Estimated by a model fitted to DFT

Crystal, Theory, Work of separation [J/m²]
CuS(0001) (P63/mmc)/ZrRu(110) (Pm-3m) stack, ML-estimated r2SCAN+rVV10, 3.7